Estimated by a model fitted to DFT

formula	method	remark	result
fluorite-type PtIn2(110) grown on cubic NiAl(110)	ML-estimated r²SCAN+rVV10	-	separation work 2.3 J m-2
cubic Fe(110) grown on orthorhombic BaTiO3(100)	ML-estimated r²SCAN+rVV10	this method failed a lab check: work of separation	separation work 2 J m-2
scheelite CaWO4(112) grown on trigonal SiO2(01-11)	ML-estimated r²SCAN+rVV10	-	separation work 1.3 J m-2
orthorhombic Nb2B3(010) grown on CrB-type TaB(111)	ML-estimated r²SCAN+rVV10	-	separation work 4.4 J m-2
Hf(0001) on YAlO3(100) (orthorhombic perovskite structure)	ML-estimated r²SCAN+rVV10	this method failed a lab check: a work of adhesion's change between two substrates	ideal work of separation (W_sep) 2.3 J m-2
bcc W(110) grown on scheelite CaWO4(101)	ML-estimated r²SCAN+rVV10	this method failed a lab check: work of separation	separation work 0.9 J m-2
orthorhombic Y3TaO7(010) grown on rhombohedral PrAlO3(01-12)	ML-estimated r²SCAN+rVV10	-	separation work 2 J m-2
Pd(001) on ScN(001)	ML-estimated r²SCAN+rVV10	this method failed its lab check	ideal work of separation (W_sep) 2.1 J m-2
body-centered tetragonal In(101) grown on rhombohedral RbErO2(10-14)	ML-estimated r²SCAN+rVV10	this method failed a lab check: work of separation	separation work 0.7 J m-2
vacancy-ordered double perovskite Cs2ZrCl6(110) grown on orthorhombic antiperovskite Sr3SiO(010)	ML-estimated r²SCAN+rVV10	-	separation work 0.4 J m-2
R-3m HgIn(10-14) on R3m NiS(10-11)	ML-estimated r²SCAN+rVV10	-	separation work 1.5 J m-2
trigonal CaMg2As2(0001) grown on orthorhombic AlGaN2(100) [wurtzite (11-20)]	ML-estimated r²SCAN+rVV10	-	separation work 1.6 J m-2
rhombohedral InBO3(10-14) grown on rhombohedral MgCO3(10-14)	ML-estimated r²SCAN+rVV10	-	separation work 1.7 J m-2
L12 HfIr3(100) grown on fcc Ni(110)	ML-estimated r²SCAN+rVV10	-	separation work 4.7 J m-2
hexagonal Ru(0001) grown on β-NaN3(01-12)	ML-estimated r²SCAN+rVV10	this method failed a lab check: work of separation	separation work 0.7 J m-2
Fm-3m ThGe(100) on P63/mmc Na3As(0001)	ML-estimated r²SCAN+rVV10	this method failed a lab check: work of separation	separation work 0.7 J m-2
B2 TiRe(111) grown on fcc Al(111)	ML-estimated r²SCAN+rVV10	-	separation work 4.7 J m-2
I4/mcm Mo5Si3(100) on P63/mmc LiO(10-12)	ML-estimated r²SCAN+rVV10	this method failed a lab check: work of separation	separation work 5.2 J m-2
cubic TmAu(110) grown on hexagonal Zr(0001)	ML-estimated r²SCAN+rVV10	-	separation work 2.9 J m-2
P63/mmc NiSb(0001) on Pnma PtSi(011)	ML-estimated r²SCAN+rVV10	-	separation work 3.1 J m-2
C15 LuIr2(111) grown on orthorhombic TlI(001)	ML-estimated r²SCAN+rVV10	this method failed a lab check: work of separation	separation work 1.2 J m-2
Ag(111) on NbC(110) (rock salt structure)	ML-estimated r²SCAN+rVV10	this method has passed no lab check, and failed one on pairs that react	ideal work of separation (W_sep) 2.6 J m-2
cubic HfRu(100) grown on tetragonal WB(001)	ML-estimated r²SCAN+rVV10	-	separation work 5.6 J m-2
P6/mmm TiB2(10-11) on Fm-3m Rh(111)	ML-estimated r²SCAN+rVV10	-	separation work 4.7 J m-2
CrB-type NiB(111) grown on InSe(0001) (P-6m2)	ML-estimated r²SCAN+rVV10	this method failed a lab check: work of separation	separation work 0.3 J m-2
Im-3m W(100) on I-4 BPO4(100)	ML-estimated r²SCAN+rVV10	this method failed a lab check: work of separation	separation work 1 J m-2
hexagonal Ni3N(11-21) grown on cubic MgAu(110)	ML-estimated r²SCAN+rVV10	-	separation work 2.8 J m-2
α-Ti3AlC2(0001) grown on 1T'-MoTe2(001)	ML-estimated r²SCAN+rVV10	-	separation work 2.3 J m-2
bcc W(110) grown on perovskite YScO3(100)	ML-estimated r²SCAN+rVV10	this method failed a lab check: work of separation	separation work 2 J m-2
tetragonal WSi2(110) grown on cubic LaRu2(100)	ML-estimated r²SCAN+rVV10	-	separation work 3.6 J m-2
rhombohedral BaNiF6(10-10) grown on ferroelectric orthorhombic ZrO2(100)	ML-estimated r²SCAN+rVV10	-	separation work 0.7 J m-2
cubic MgAl2O4(111) grown on orthorhombic MgGeN2(010)	ML-estimated r²SCAN+rVV10	-	separation work 2.3 J m-2